1. cubic Si(100) covered by tetragonal SnO(001), lattice match 3: ML-r²SCAN+rVV10 shortest distance across the interface 2.57 Å